A fitted model's guesses for possibly hypothetical materials (not first-principles results):

According to ML-HSE06, substitutional Al on the Mg site (Al_Mg) in double perovskite GeLa2MgO6 (remark: further charges may be stable) has a (0/1+) charge transition level above the VBM of 5.7 eV.